Calculated results with some random noise added

Li on Al's site next to a vacancy of N in wurtzite AlN was studied in approximate HSE06, where its pair binding energy at total charge +1 equals 3.48 eV.
Cl on Te's site next to Cl on Te's site in ZnTe (F-43m) was studied in approximate HSE06 (remark: the host may rearrange around Cl_Te–Cl_Te(0)), where its E_B (neutral) equals 1.68 eV.
Within approximate HSE06, In on Hf's site next to In on Hf's site in monoclinic HfO2 (P21/c) is found to have a pair binding energy for a Fermi level at the conduction band's bottom of -0.13 eV.
Within approximate HSE06, a N_i interstitial beside substitutional As on the Si sublattice in silicon is found to have a +2/0 ionization level above the VBM of 0.41 eV.
Within approximate r2SCAN, Ta migration by the interstitial mechanism in SrTiO3 (I4/mcm) (tetragonal, charge +5) is found to have a migration barrier (in all three dimensions) of 3.4 eV.
Ta on the Hf site paired with substitutional Y on the Zr sublattice in HfZrO4 (Pc) (an ordered alloy) was studied in approximate HSE06 (remark: some electrons of Ta_Hf–Y_Zr(-4) may be the host's own; some electrons of Ta_Hf–Y_Zr(-5) may be the host's own; Ta_Hf–Y_Zr(-5) may not be converged), where its -4/-5 level, VBM-referenced equals 5.29 eV.
The 1NN complex of the P_Si substitutional defect with the Cl_C substitutional defect in 4H-SiC was studied in approximate HSE06, where its binding energy (positive if they attract) (between neutral defects) equals 2.01 eV.
N at a site normally held by O and one N atom in place of a host O atom on neighbouring sites in anatase TiO2 was studied in approximate HSE06 (remark: a level of N_O–N_O may be missing), where its ε(+4/+2) above the valence band maximum equals 2.79 eV.
Hf_int^0 in GaP (zinc-blende, unpaired electrons: 2) was studied in approximate r2SCAN, where its migration barrier (in all three dimensions) equals 0.83 eV.
Within approximate HSE06, the Sc-on-Mg substitution next to the O vacancy in rock-salt MgO is found to have a binding energy of the pair in charge state 0 of 0.85 eV.
Within approximate HSE06, a vacancy left by a missing In atom paired with the Sn_Ga substitutional defect at nearest-neighbour distance in InGaZnO4 (P2/m) (an ordered alloy) (remark: Sn_Ga–v_In(-2) can rearrange into a lower defect; Sn_Ga–v_In can rearrange into a lower defect) is found to have a Fermi-level-dependent binding energy at mid-gap of 1.03 eV.
As on N's site next to In on Ga's site in wurtzite GaN was studied in approximate HSE06, where its binding energy (positive if they attract) (between neutral defects) equals 0.03 eV.
Within approximate HSE06, the nearest-neighbour pair of a single Mg atom replacing Al and N occupying one O site in α-Al2O3 is found to have a binding energy for Mg_Al(-1) + N_O(+3) → Mg_Al–N_O(+2) of 1.71 eV.
Ga on Sn's site next to In on Sn's site in tetragonal rutile SnO2 was studied in approximate HSE06 (remark: the host may rearrange around Ga_Sn–In_Sn(0)), where its binding energy (attraction positive) for Ga_Sn(0) + In_Sn(0) → Ga_Sn–In_Sn(0) equals 0.98 eV.
Within approximate HSE06, a complex of Si at a Hf site and a Hf vacancy in hafnon (HfSiO4) (remark: Si_Hf–v_Hf(-4) may not be converged; v_Hf(-4) may not be converged) is found to have a Fermi-level-dependent binding energy at the conduction band's bottom of -0.88 eV.
Within approximate r2SCAN, interstitially diffusing N in charge state +3 in β-Ga2O3 is found to have a hopping barrier for long-range diffusion (along [0 1 0]) of 0.78 eV.
Within approximate HSE06, a nearest-neighbor pair of an yttrium atom occupying a lanthanum site and nitrogen on the oxygen site in hexagonal La2O3 (P-3m1) (remark: the host may rearrange around N_O–Y_La(+5); N_O–Y_La(+5) may not be converged; the host may rearrange around N_O–Y_La(+4)) is found to have a +5/+4 ionization level above the VBM of 1.56 eV.
Within approximate HSE06, the nearest-neighbour configuration of Mg on the B sublattice and a single O atom replacing N in BN (F-43m) is found to have a binding energy (positive if they attract) (Fermi level at the conduction band's bottom) of 0.97 eV.
Within approximate HSE06, C on Si's site next to Hf on Si's site in α-quartz SiO2 (remark: C_Si–Hf_Si can rearrange into a lower defect) is found to have a charge-conserving binding energy for C_Si(+1) + Hf_Si(0) → C_Si–Hf_Si(+1) of 1.39 eV.
Within approximate HSE06, substitutional Si on the Zr sublattice beside substitutional Ga on the Zr sublattice in monoclinic ZrO2 is found to have a complex binding energy, Ga_Zr(-1) + Si_Zr(0) → Ga_Zr–Si_Zr(-1) of 0.7 eV.